Q: What does ML-r²SCAN give for Bi2SiO4Se (#155)?
A: The mean electron effective mass is 0.45 electron masses.

Task: estimate the ML-r2SCAN with HSE06's shift result for melt-quenched amorphous Nb-Al-O (cation ratio Nb:Al = 56:44) (remark: a learned potential made the glass; this method failed a lab check).
Answer: estimated Tauc gap 4.33 eV

Task: estimate the ML-r2SCAN+rVV10 result for RuAl(110) [Pm-3m]/Na3Sb(0001) [P63/mmc] (remark: this method failed a lab check).
Answer: work of separation 1.05 J/m²

Task: estimate the ML-r2SCAN+rVV10 result for ML WSSe (Se side down) on a Rh(110) electrode.
Answer: unrelaxed work of separation 1.41 J/m²